ML-r2SCAN gives Ti6Fe5In2 (R-3m) an elastic constant C13 of 55 GPa.
ML-DD-r2SCANH with spin-orbit coupling predicts that CsTiWO8As (P3) has a DD-r2SCANH minimum direct gap minus fundamental gap of 0.009 eV.
ML-r2SCAN predicts that La3AuZn8 (Immm) has a reflectance at 650 nm of 64.1 %.
ML-r2SCAN gives Ir4TiHfSr6O18 (I-4) an imaginary part of the interband dielectric function at 5 eV of 3.41.
ML-HSE06 predicts that AlCaNaTeO6 (P312) has a double refraction of 0.100.
ML-r2SCAN predicts that Pd5HfTe (Immm) has an elastic constant C44 of 41.2 GPa.
ML-r2SCAN+rVV10 and r2SCAN gives SiSn3Se2S6 (P31) an effective longitudinal optical phonon frequency of 27.2 meV.
ML-HSE06 gives Ta4SiSe8 (P4/mmm) an average volume per atom of 22.0 Å³ per atom.